BaPdBi in P63/mmc, No. 194 / ML-r²SCAN+rVV10 / shear modulus: 17.7 GPa
ScAl3C3 (0001)/GdNbO4 (110) stack / ML-r²SCAN+rVV10 (remark: this method failed a lab check) / work of separation W_sep: 2.20 J/m^2
ordered Zr0.5Hf0.5SeS in Pmn21, No. 31 / ML-HSE06 / predicted E_gap: 1.33 eV
Ti5ON3 in P1, No. 1 / ML-r2SCAN / shear modulus: 136 GPa
Ti2Tc3 in I4/mmm, No. 139 / ML-r2SCAN / shear modulus: 113 GPa
amorphous Hf82La18 oxynitride with 41% N / ML-r²SCAN with HSE06's shift (remark: a learned potential made the glass; this method failed a lab check) / predicted optical band gap (Tauc): 3.38 eV
P63/mmc Mg(0001) on R-3m CuCrO2(1-102) / ML-r²SCAN+rVV10 with HSE06 band edges (remark: this method failed a lab check) / n-type Schottky barrier: 1.45 eV
LaGaO3/BaxCa1−xZrO3 (x = 0.5) (substrate: LSAT(001)) / an ML model of a dielectric-dependent hybrid + SOC (remark: this method failed a lab check) / conduction band offset ΔEc (positive if lower in LaGaO3): -0.60 eV
Cr3VN2 in P-3m1, No. 164, (10-11) slab / ML-r2SCAN / work function Φ: 3.77 eV
interface between TiAl (101) and fluorite-type CeO2 (110) / ML-r²SCAN+rVV10 with HSE06 band edges / n-type Schottky barrier: 0.54 eV
Mg (10-10)–1L SnSe interface / ML-r²SCAN+rVV10 with HSE06 band edges (remark: this method failed a lab check) / n-type Schottky barrier: 0.37 eV
NbCl4F in P-1, No. 2, (100) slab / ML-r²SCAN+rVV10 / γ_surf: 0.10 J/m^2